{"formula": "rhombohedral Mg3CBr", "sg": "#160", "xc": "ML-HSE06", "predicted band gap [eV]": 0.00}
{"formula": "cubic BaNaNdAs2Pt5", "sg": "#216", "xc": "ML-HSE06", "remark": "4f levels left out", "predicted band gap [eV]": 0.00}
{"formula": "MgZn14As4I7N5", "sg": "P2/m", "xc": "ML-HSE06", "predicted band gap [eV]": 1.67}
{"formula": "BaSn5Te6", "sg": "C2/m", "xc": "ML-HSE06", "predicted band gap [eV]": 0.74}
{"formula": "Sr7Hf4O13(O2)2", "sg": "C2/c", "xc": "ML-HSE06", "predicted band gap [eV]": 5.11}
{"formula": "tetragonal YScS3", "sg": "#139", "xc": "ML-HSE06", "predicted band gap [eV]": 1.33}
{"formula": "monoclinic CaCu3TePO6", "sg": "#15", "xc": "ML-HSE06", "predicted band gap [eV]": 2.40}
{"formula": "monoclinic Li2Si2Au3", "sg": "#4", "xc": "ML-HSE06", "predicted band gap [eV]": 0.00}
{"formula": "BaSn2As2", "sg": "P-42m", "xc": "ML-HSE06", "predicted band gap [eV]": 0.36}
{"formula": "Y2Sn3N6", "sg": "C2/m", "xc": "ML-HSE06", "predicted band gap [eV]": 2.53}
{"formula": "defect chalcopyrite CoGa2S4", "xc": "ML-GW (G0W0@r²SCAN)", "predicted band gap [eV]": 2.63}
{"formula": "trigonal KNa2RhH6", "sg": "#164", "xc": "ML-HSE06", "predicted band gap [eV]": 4.24}
{"formula": "monoclinic LaSeF", "sg": "#11", "xc": "ML-HSE06", "predicted band gap [eV]": 2.99}
{"formula": "monoclinic Sr6In2SbAs5", "sg": "#9", "xc": "ML-GW (G0W0@r²SCAN)", "predicted band gap [eV]": 1.53}
{"formula": "Cs2Ba2O3", "sg": "C2/m", "xc": "ML-HSE06", "predicted band gap [eV]": 2.12}
{"formula": "tetragonal Cu2GaAsSe4", "sg": "#121", "xc": "ML-DD-r²SCANH with spin-orbit coupling", "predicted band gap [eV]": 0.55}